Machine-learning estimates for materials that may not exist

When a substitutional vanadium impurity at the tin site in copper tin oxide (CuSn2O5) in Cmcm, no. 63 is calculated with ML-HSE06 (remark: further charges may be stable), the transition level above valence band (+1/0) is 1.15 eV. We ran ML-HSE06 on Ga vacancy in Sc3GaN4 in Cm (remark: further charges may be stable) and found that its transition level above valence band (+1/0) is 1.22 eV. When Zr on Y's site in Y2MgO4 in P21 is calculated with ML-DD-RSH-CAM (remark: further charges may be stable), the transition level above valence band (+1/0) is 6.15 eV. When a Se_P center in SrCe2PN5 in I4/mcm, no. 140 is calculated with ML-r2SCAN with HSE06 band edges (remark: further charges may be stable), the transition level above valence band (+1/0) is 1.46 eV. We ran ML-DD-RSH-CAM on S vacancy in Sr2WO4S in P2/c (remark: further charges may be stable) and found that its transition level above valence band (+1/0) is 3.19 eV. We ran ML-HSE06 on a Pd_Ca center in calcium bismuth vanadium oxide (Ca2BiVO6) in Cmc2_1, no. 36 (remark: further charges may be stable) and found that its transition level above valence band (+1/0) is 1.13 eV. We ran ML-r2SCAN with HSE06 band edges on a Mg_Se center in thorium oxide selenide in P4/nmm, no. 129 (remark: further charges may be stable) and found that its transition level above valence band (+1/0) is 1.42 eV. When a Ge_Cu center in BiCuGe2S6 in C2/c, no. 15 is calculated with ML-r2SCAN+rVV10 with HSE06 band edges (remark: further charges may be stable), the transition level above valence band (+1/0) is 1.42 eV. When a La_Ba center in barium gadolinium oxide (BaGd2O4) in Cmcm, no. 63 is calculated with ML-r2SCAN with HSE06 band edges (remark: further charges may be stable), the transition level above valence band (+1/0) is 4.32 eV. We ran ML-HSE06 on a v_P center in yttrium indium aluminum phosphide (YIn23Al8P32) in P-42m, no. 111 (remark: further charges may be stable) and found that its transition level above valence band (+1/0) is 1.30 eV. When a N_O center in Cd2(SO4)(OH)2 in C2/c, no. 15 is calculated with ML-r2SCAN with HSE06 band edges (remark: further charges may be stable), the transition level above valence band (+1/0) is 0.93 eV. When a P_N center in sodium technetium nitride (Na3TcN3) in P2_1/c, no. 14 is calculated with ML-r2SCAN with HSE06 band edges (remark: further charges may be stable), the transition level above valence band (+1/0) is 0.38 eV. We ran ML-r2SCAN with HSE06 band edges on a F_O center in barium calcium titanium oxide (Ba3CaTi2O8) in P-3m1, no. 164 (remark: further charges may be stable) and found that its transition level above valence band (+1/0) is 4.54 eV. We ran ML-r2SCAN+rVV10 with HSE06 band edges on a Se_Sb center in strontium aluminum antimonide (Sr3AlSb3) in Cmce, no. 64 (remark: further charges may be stable) and found that its transition level above valence band (+1/0) is 1.00 eV. When a La_Pb center in Pb3GeO5 in P2_1, no. 4 is calculated with ML-HSE06 (remark: further charges may be stable), the transition level above valence band (+1/0) is 3.26 eV. We ran ML-r2SCAN+rVV10 with HSE06 band edges on a Mg_Sb center in magnesium manganese antimonide (MgMn2Sb2) in P-3m1, no. 164 (remark: further charges may be stable) and found that its transition level above valence band (+1/0) is 0.34 eV. When a v_O center in scandium gallium oxide (ScGaO2) in R-3m, no. 166 is calculated with ML-HSE06 (remark: further charges may be stable), the transition level above valence band (+1/0) is 0.36 eV. We ran ML-r2SCAN with HSE06 band edges on a P_Si center in elemental silicon in Fd-3m, no. 227 (remark: further charges may be stable) and found that its transition level above valence band (+1/0) is 1.10 eV. When C on As's site in Cs9AsTe3 in P2/m is calculated with ML-HSE06 (remark: further charges may be stable), the transition level above valence band (+1/0) is 0.67 eV. We ran ML-r2SCAN with HSE06 band edges on a v_P center in Sr2PN3 in C2/c, no. 15 (remark: further charges may be stable) and found that its transition level above valence band (+1/0) is 1.83 eV. When a S_Cl center in cesium beryllium chloride (Cs3BeCl5) in I4/mcm, no. 140 is calculated with ML-r2SCAN+rVV10 with HSE06 band edges (remark: further charges may be stable), the transition level above valence band (+1/0) is 1.66 eV. When a Nb_Hf center in hafnium zirconium oxide (HfZr3O8) in I-42m, no. 121 is calculated with ML-HSE06 (remark: further charges may be stable), the transition level above valence band (+1/0) is 3.97 eV. We ran ML-r2SCAN+rVV10 with HSE06 band edges on F on S's site in Cs2Ni3S4 in P63/mmc (remark: further charges may be stable) and found that its transition level above valence band (+1/0) is 0.86 eV. We ran ML-HSE06 on a Fe_Hf center in KHfS2F in P2_1/m, no. 11 (remark: further charges may be stable) and found that its transition level above valence band (+1/0) is 0.04 eV. We ran ML-r2SCAN with HSE06 band edges on a N_O center in strontium copper oxide (Sr4Cu2O7) in P2_1/c, no. 14 (remark: further charges may be stable) and found that its transition level above valence band (+1/0) is 1.23 eV. When a Ni_As center in diarsenic trisulfide in P2_1/c, no. 14 is calculated with ML-HSE06 (remark: further charges may be stable), the transition level above valence band (+1/0) is 0.16 eV. When a v_F center in PbBOF3 in P2_1/c, no. 14 is calculated with ML-HSE06 (remark: further charges may be stable), the transition level above valence band (+1/0) is 4.61 eV. We ran ML-DD-RSH-CAM on an As_i center in V2As24O41 in P222, no. 16 (remark: further charges may be stable) and found that its transition level above valence band (+1/0) is 2.83 eV. We ran ML-HSE06 on Tm substituting for K in K3NbSe4 in Pnma (remark: further charges may be stable; 4f levels left out) and found that its transition level above valence band (+1/0) is 2.09 eV. We ran ML-HSE06 on an Al_Ge center in titanium platinum germanide (TiPtGe) in F-43m, no. 216 (remark: further charges may be stable) and found that its transition level above valence band (+1/0) is 0.01 eV. When Y on Be's site in BeS in P63mc is calculated with ML-DD-RSH-CAM (remark: further charges may be stable), the transition level above valence band (+1/0) is 4.26 eV. When a Te_Sb center in titanium iron aluminum antimonide (Ti3Fe3AlSb3) in Imm2, no. 44 is calculated with ML-HSE06 (remark: further charges may be stable), the transition level above valence band (+1/0) is 1.19 eV.